Estimates from a network trained on simulations for possibly hypothetical materials (not simulated directly).

According to ML-r2SCAN meta-GGA, Nb₂Co₂InSb in I-42d, No. 122 has a VB1–VB2 splitting of 0.002 eV.
According to ML-r2SCAN meta-GGA, KZrON in Pca2₁, No. 29 has a VB1–VB2 splitting of 0.000 eV.
At the ML-r2SCAN meta-GGA level, Sr₂GaAlS₅ in Cmc2₁, No. 36 shows a VB1–VB2 splitting of 0.003 eV.
According to ML-r2SCAN meta-GGA, RbLiTmF₅ in P-4m2, No. 115 has a VB1–VB2 splitting of 0.002 eV.
According to ML-r2SCAN meta-GGA, Cs₄Al₂TeC₅ in P2₁/m, No. 11 has a VB1–VB2 splitting of 0.049 eV.
According to ML-r2SCAN meta-GGA, Cs₄ZnF₆ in R-3c, No. 167 has a VB1–VB2 splitting of 0.000 eV.
At the ML-r2SCAN meta-GGA level, Sr₂LaNbO₆ in P2₁/c, No. 14 shows a VB1–VB2 splitting of 0.000 eV.
At the ML-r2SCAN+rVV10 level, HgC₂NH₂Cl₂ in P-1, No. 2 shows a VB1–VB2 splitting of 0.088 eV.